Machine-learning estimates, not calculations

According to estimated r2SCAN+rVV10, a ZrB12(100) (Fm-3m)/LaGa2(0001) (P6/mmm) junction has a work of separation of 3.03 J m⁻².
According to estimated r2SCAN+rVV10, P21/c As2Se3(010) on F-43m TmNiSb(110) has a work of separation of 1.26 J m⁻².
At the estimated r2SCAN+rVV10 level, a NiSi3P4(101) (I-42m)/ZnS(110) (F-43m) junction shows a work of separation of 1.15 J m⁻².
At the estimated r2SCAN+rVV10 level, a SrCaGe(100) (Pnma)/SrMg2Sb2(10-11) (P-3m1) junction shows a work of separation of 0.9 J m⁻².